{"compound": "K2LiNaTe2", "space_group": "Ibam", "system": "Te vacancy defect", "method": "ML-DD-RSH-CAM", "remark": "further charges may be stable", "transition level above valence band (0/-1) [eV]": 3.85}
{"compound": "AlCu2GaTe4", "space_group": "I-4", "system": "Mg atom occupying a Ga lattice site", "method": "ML-hybrid DFT (HSE06)", "remark": "further charges may be stable", "transition level above valence band (0/-1) [eV]": 0.03}
{"compound": "AuPS4", "space_group": "P-1", "system": "N atom occupying a S lattice site", "method": "ML-r2SCAN+rVV10 with HSE06 band edges", "remark": "further charges may be stable", "transition level above valence band (0/-1) [eV]": 1.06}
{"compound": "GaPO3Se", "space_group": "P1", "system": "Ga vacancy", "method": "ML-r2SCAN with HSE06 band edges", "remark": "further charges may be stable", "transition level above valence band (0/-1) [eV]": 1.53}
{"compound": "AsCd5InPb4S9", "space_group": "P3m1", "system": "F atom occupying a S lattice site", "method": "ML-r2SCAN+rVV10 with HSE06 band edges", "remark": "further charges may be stable", "transition level above valence band (0/-1) [eV]": 1.29}
{"compound": "NbO4Sc", "space_group": "P-1", "system": "Nb vacancy defect", "method": "ML-hybrid DFT (HSE06)", "remark": "further charges may be stable", "transition level above valence band (0/-1) [eV]": 1.99}
{"compound": "BGaS4V2", "space_group": "I-4", "system": "O atom occupying a S lattice site", "method": "ML-DD-RSH-CAM", "remark": "further charges may be stable", "transition level above valence band (0/-1) [eV]": 1.60}
{"compound": "Ag5PS4", "space_group": "Cmc21", "system": "Ag vacancy defect", "method": "ML-r2SCAN with HSE06 band edges", "remark": "further charges may be stable", "transition level above valence band (0/-1) [eV]": 0.04}
{"compound": "As2Ba2Mg", "space_group": "Cmc21", "system": "Si atom occupying an As lattice site", "method": "ML-hybrid DFT (HSE06)", "remark": "further charges may be stable", "transition level above valence band (0/-1) [eV]": 0.70}
{"compound": "AsCsMg", "space_group": "P4/nmm", "system": "Li atom occupying a Mg lattice site", "method": "ML-hybrid DFT (HSE06)", "remark": "further charges may be stable", "transition level above valence band (0/-1) [eV]": 0.15}
{"compound": "MgS3Se", "space_group": "R-3", "system": "Mg vacancy defect", "method": "ML-r2SCAN+rVV10 with HSE06 band edges", "remark": "further charges may be stable", "transition level above valence band (0/-1) [eV]": 0.78}
{"compound": "AgInS2", "space_group": "Pna21", "system": "S on In's site", "method": "ML-r2SCAN with HSE06 band edges", "remark": "further charges may be stable", "transition level above valence band (0/-1) [eV]": 0.95}
{"compound": "Ti2V3S6", "space_group": "R-3", "system": "V vacancy", "method": "ML-r2SCAN with HSE06 band edges", "remark": "further charges may be stable", "transition level above valence band (0/-1) [eV]": 0.29}
{"compound": "HfK2O3", "space_group": "Cmcm", "system": "O vacancy defect", "method": "ML-DD-RSH-CAM", "remark": "further charges may be stable", "transition level above valence band (0/-1) [eV]": 6.97}
{"compound": "alpha-AlLi5O4", "system": "N atom occupying an O lattice site", "method": "ML-r2SCAN with HSE06 band edges", "remark": "further charges may be stable", "transition level above valence band (0/-1) [eV]": 3.36}
{"compound": "B2Ba2MgO6", "space_group": "R-3m", "system": "Be atom occupying a B lattice site", "method": "ML-r2SCAN with HSE06 band edges", "remark": "further charges may be stable", "transition level above valence band (0/-1) [eV]": 1.22}
{"compound": "SbSiTe3", "space_group": "R-3", "system": "Nd atom occupying a Te lattice site", "method": "ML-r2SCAN+rVV10 with HSE06 band edges", "remark": "further charges may be stable; 4f levels left out", "transition level above valence band (0/-1) [eV]": 0.24}
{"compound": "BaGeO3", "space_group": "P212121", "system": "Na atom occupying an O lattice site", "method": "ML-r2SCAN with HSE06 band edges", "remark": "further charges may be stable", "transition level above valence band (0/-1) [eV]": 3.96}
{"compound": "H4N6", "space_group": "Pcca", "system": "Mo atom occupying a N lattice site", "method": "ML-hybrid DFT (HSE06)", "remark": "further charges may be stable", "transition level above valence band (0/-1) [eV]": 3.92}
{"compound": "Zn3TeSe2", "space_group": "Cc", "system": "Li on Zn's site", "method": "ML-hybrid DFT (HSE06)", "remark": "further charges may be stable", "transition level above valence band (0/-1) [eV]": 0.04}
{"compound": "Ag2In2SSe3", "space_group": "C2", "system": "Sn atom occupying an In lattice site", "method": "ML-hybrid DFT (HSE06)", "remark": "further charges may be stable", "transition level above valence band (0/-1) [eV]": 1.32}
{"compound": "MoS4W", "space_group": "P-3m1", "system": "Cl atom occupying a S lattice site", "method": "ML-r2SCAN+rVV10 with HSE06 band edges", "remark": "further charges may be stable", "transition level above valence band (0/-1) [eV]": 1.37}
{"compound": "SSe3Zn4", "space_group": "P-43m", "system": "Br atom occupying a Se lattice site", "method": "ML-r2SCAN with HSE06 band edges", "remark": "further charges may be stable", "transition level above valence band (0/-1) [eV]": 2.72}
{"compound": "MoS4Sn", "space_group": "Amm2", "system": "antisite S on the Sn sublattice", "method": "ML-DD-RSH-CAM", "remark": "further charges may be stable", "transition level above valence band (0/-1) [eV]": 0.97}
{"compound": "AgCd2GaS4", "space_group": "I-42m", "system": "antisite Ag on the Cd sublattice", "method": "ML-hybrid DFT (HSE06)", "remark": "further charges may be stable", "transition level above valence band (0/-1) [eV]": 0.49}
{"compound": "HgIn4Sb4Te", "space_group": "R3m", "system": "Si on Sb's site", "method": "ML-hybrid DFT (HSE06)", "remark": "further charges may be stable", "transition level above valence band (0/-1) [eV]": 0.01}
{"compound": "BaZn2Si2O7", "space_group": "Cmcm", "system": "Al on Si's site", "method": "ML-hybrid DFT (HSE06)", "remark": "further charges may be stable", "transition level above valence band (0/-1) [eV]": 1.11}
{"compound": "MgCd2Te2S", "space_group": "Imm2", "system": "P on S's site", "method": "ML-hybrid DFT (HSE06)", "remark": "further charges may be stable", "transition level above valence band (0/-1) [eV]": 0.46}
{"compound": "CuGaMg2S4", "space_group": "I-42m", "system": "Zn atom occupying a Mg lattice site", "method": "ML-r2SCAN with HSE06 band edges", "remark": "further charges may be stable", "transition level above valence band (0/-1) [eV]": 3.13}
{"compound": "NiO2", "space_group": "P-3m1", "system": "Mn atom occupying a Ni lattice site", "method": "ML-hybrid DFT (HSE06)", "remark": "further charges may be stable", "transition level above valence band (0/-1) [eV]": 1.74}
{"compound": "BaS3", "space_group": "P-421m", "system": "N atom occupying a S lattice site", "method": "ML-DD-RSH-CAM", "remark": "further charges may be stable", "transition level above valence band (0/-1) [eV]": 2.10}
{"compound": "Al2B3LaO12Y2", "space_group": "Ibam", "system": "B vacancy defect", "method": "ML-r2SCAN+rVV10 with HSE06 band edges", "remark": "further charges may be stable", "transition level above valence band (0/-1) [eV]": 2.13}